Estimated by a model fitted to DFT

We ran ML-estimated r²SCAN+rVV10 on TiO2(110) (P42/mnm)/Cs2P3(111) (Fmmm) and found that its work of interfacial separation is 0.61 J m-2. When Hf5Si3(0001) (P63/mcm)/ZrTe5(010) (Cmcm) is calculated with ML-estimated r²SCAN+rVV10, the work of interfacial separation is 1.95 J m-2.